Estimated by a model fitted to DFT

{"compound": "bulk hexagonal BN", "system": "Mo_B-Na_B complex", "method": "surrogate HSE06", "remark": "shallow levels aren't counted", "-1/-2 charge-state transition energy above the VBM [eV]": 4.86}
{"compound": "zinc-blende ZnSe", "system": "nearest-neighbor pair of substitutional calcium on the zinc sublattice and silver substituting for zinc", "method": "ML-estimated HSE06", "remark": "shallow levels aren't counted", "transition level above valence band (+1/0) [eV]": 0.02}
{"compound": "θ-Al2O3", "space_group": "C2/m", "system": "single Be atom replacing Al directly beside one La atom in place of a host Al atom", "method": "ML-estimated HSE06", "remark": "shallow levels aren't counted", "0/-1 ionization level above the VBM [eV]": 1.52}
{"compound": "antiferrodistortive SrTiO3", "system": "Zr at a site normally held by Sr next to one Zr atom in place of a host Ti atom", "method": "ML-HSE06", "remark": "shallow levels aren't counted", "+2/+1 thermodynamic level (from VBM) [eV]": 3.2}
{"compound": "MgO", "space_group": "Fm-3m", "system": "extra, interstitial fluorine atom beside a carbon interstitial", "method": "ML-estimated HSE06", "remark": "shallow levels aren't counted", "+3/+1 level relative to the VBM [eV]": 1.84}
{"compound": "fluorite CeO2", "system": "beryllium replacing a cerium atom paired with a sodium atom at an interstitial site", "method": "estimated HSE06", "remark": "shallow levels aren't counted", "transition level for +2/+1 relative to the VBM [eV]": 0.7}
{"compound": "4H-SiC", "system": "C in place of one Si atom paired with Te substituting for Si", "method": "ML-estimated HSE06", "remark": "shallow levels aren't counted", "+1/0 charge-state transition energy above the VBM [eV]": 2.18}
{"compound": "crystalline InGaZnO4, with Ga and Zn ordered in rows", "system": "Be on In's site next to interstitial K", "method": "ML-estimated HSE06", "remark": "shallow levels aren't counted", "ε(+2/+1) − E_V [eV]": 0.05}
{"compound": "zinc-blende GaAs", "space_group": "F-43m", "system": "Ga monovacancy and substitutional Li on the Ga site on neighbouring sites", "method": "ML-predicted HSE06", "remark": "shallow levels aren't counted", "energy of the -2/-3 transition above the valence band top [eV]": 0.84}
{"compound": "alpha-quartz SiO2", "space_group": "P3221", "system": "Te_O-V_O pair", "method": "estimated HSE06", "remark": "shallow levels aren't counted", "+2/0 thermodynamic level (from VBM) [eV]": 2.83}
{"compound": "wurtzite GaN", "system": "nearest-neighbor pair of an iron atom at an interstitial site and chlorine substituting for nitrogen", "method": "estimated HSE06", "remark": "shallow levels aren't counted", "+4/+3 charge-state transition energy above the VBM [eV]": 0.15}
{"compound": "2H-WS2", "system": "1NN complex of the Mo_W substitutional defect with substitutional Zn on the W site", "method": "ML-HSE06", "remark": "shallow levels aren't counted", "transition level above valence band (0/-1) [eV]": 0.3}
{"compound": "monoclinic HfO2", "system": "nitrogen atom at an interstitial site beside yttrium at a hafnium site", "method": "ML-HSE06", "remark": "shallow levels aren't counted", "E(+3/+2) − E_VBM [eV]": 0.11}
{"compound": "monoclinic Ga2O3", "system": "P_Ga-V_Ga pair", "method": "surrogate HSE06", "remark": "shallow levels aren't counted", "ε(0/-1) − E_V [eV]": 1.6}
{"compound": "monoclinic ZrO2", "system": "nickel interstitial beside an iron atom at an interstitial site", "method": "ML-estimated HSE06", "remark": "shallow levels aren't counted", "+3/+2 level relative to the VBM [eV]": 2.03}
{"compound": "bixbyite In2O3", "space_group": "Ia-3", "system": "B on In's site next to Fe on In's site", "method": "surrogate HSE06", "remark": "shallow levels aren't counted", "thermodynamic +1/0 level above the valence band [eV]": 0.87}